cubic Zn₄Te₃Se in P4̄3m, no. 215, Se-site vacancy, Δμ at the growth limit of lowest defect ΔHf | ML-r2SCAN+rVV10 with HSE06 band edges (remark: further charges may be stable) | defect formation energy of the +1 charge state for EF at the valence band edge 1.7 eV
monoclinic HoNbO₄ in C2/c, no. 15, O interstitial, Δμ at the growth limit of lowest defect ΔHf | ML-r2SCAN with HSE06 band edges (remark: further charges may be stable) | defect formation energy of the +1 charge state for EF at the valence band edge 1.8 eV
cubic Na₂S in Fm3̄m, no. 225, Sr at the Na position, Δμ at the growth limit of lowest defect ΔHf | ML-r2SCAN with HSE06 band edges (remark: further charges may be stable) | defect formation energy of the +1 charge state for EF at the valence band edge -2.2 eV
monoclinic CuSbS in P2₁/c, no. 14, H interstitial, Δμ at the growth limit of lowest defect ΔHf | ML-r2SCAN with HSE06 band edges (remark: further charges may be stable) | defect formation energy of the +1 charge state for EF at the valence band edge 1.3 eV
Te2Se in P63mc, F on Se's site, in the growth that favours it most | ML-r2SCAN+rVV10 with HSE06 band edges (remark: further charges may be stable) | defect formation energy of the +1 charge state for EF at the valence band edge 0.1 eV
MgZnSe2 in P-4m2, interstitial H, in the growth that favours it most | ML-r2SCAN+rVV10 with HSE06 band edges (remark: further charges may be stable) | defect formation energy of the +1 charge state for EF at the valence band edge 0.4 eV
orthorhombic Ba₂MgBiSb in Cmc2₁, no. 36, Cu at the Mg position, Δμ at the growth limit of lowest defect ΔHf | ML-r2SCAN+rVV10 with HSE06 band edges (remark: further charges may be stable) | defect formation energy of the +1 charge state for EF at the valence band edge 1.6 eV
cubic HfOS in P2₁3, no. 198, H interstitial, Δμ at the growth limit of lowest defect ΔHf | ML-r2SCAN with HSE06 band edges (remark: further charges may be stable) | defect formation energy of the +1 charge state for EF at the valence band edge -0.2 eV